Output of a DFT surrogate for possibly hypothetical materials:

Bi$_4$Ca$_6$Ni$_5$ (P$\bar{3}$m1) by ML-r²SCAN+rVV10 -> incompressibility 54 GPa
In$_3$IrRh$_2$Y$_3$ (P$\bar{6}$2m) by ML-r2SCAN meta-GGA -> incompressibility 110 GPa
Al$_2$Ba$_4$CCeN$_5$ (P4$_2$/mmc) by ML-r2SCAN meta-GGA -> incompressibility 73 GPa
Cu$_2$LiSe$_4$Ta (P$\bar{4}$2m) by ML-r2SCAN meta-GGA -> incompressibility 23.7 GPa